Values estimated by a neural network for possibly hypothetical materials.

[ML-r2SCAN] MnSc2Se4 in Fd-3m, at 300 K: median mean free path (MFP) of heat-conducting phonons = 97 nm
[ML-r2SCAN+rVV10] Ba6Cs3S25Ta7 in P1, no. 1, calculated at 300 K: median mean free path (MFP) of heat-conducting phonons = 15.4 nm